Estimated by a model fitted to DFT

Within ML-r2SCAN+rVV10, Pm-3m LaB6(111) on P-6m2 WC(10-11) is found to have a work of separation of 3.04 J m⁻².

Within ML-r2SCAN+rVV10, NiB(110) on CaGa2As2(11-20) (remark: this method failed a lab check: work of separation) is found to have a work of separation of 2.02 J m⁻².

LaSeF(10-10) on BaZrO3(100) was studied in ML-r2SCAN+rVV10, where its work of separation equals 0.91 J m⁻².

Co2FeAl(100) on CdTe(100) was studied in ML-r2SCAN+rVV10 (remark: this method failed a lab check: work of separation), where its work of separation equals 2 J m⁻².

Within ML-r2SCAN+rVV10, Ru(0001) bonded to BaWO4(001) (remark: this method failed a lab check: a work of adhesion's change between two substrates) is found to have a work of separation of 0.92 J m⁻².

Within ML-r2SCAN+rVV10, Ag(111) on Ni3Ge(111) is found to have a work of separation of 2.61 J m⁻².

Within ML-r2SCAN+rVV10, Pm-3m Sr3BiN(110) on I4/mmm K2UO4(001) is found to have a work of separation of 0.66 J m⁻².

Pnma TiSi(110) on Pm-3n Mo3Ge(100) was studied in ML-r2SCAN+rVV10, where its work of separation equals 4.42 J m⁻².

Within ML-r2SCAN+rVV10, tetragonal BaTiO3(100) on BaZnF4(010) is found to have a work of separation of 1.03 J m⁻².

Within ML-r2SCAN+rVV10, InTaO4(010) on ZnAl2S4(100) is found to have a work of separation of 0.95 J m⁻².

Within ML-r2SCAN+rVV10, TiAl3(112) on Os(10-10) is found to have a work of separation of 4.81 J m⁻².

R-3m KNdTe2(10-14) on P-3m1 La2O3(0001) was studied in ML-r2SCAN+rVV10, where its work of separation equals 0.77 J m⁻².

Within ML-r2SCAN+rVV10, Pd3Sn(111) on TaN(10-10) (P-6m2) is found to have a work of separation of 1.72 J m⁻².

Within ML-r2SCAN+rVV10, Hf2Te(100) on ThP(100) is found to have a work of separation of 1.39 J m⁻².

SnS(100) on NaTmS2(0001) was studied in ML-r2SCAN+rVV10, where its work of separation equals 0.34 J m⁻².

NiAl(110) on Pt2Si(100) was studied in ML-r2SCAN+rVV10, where its work of separation equals 3.65 J m⁻².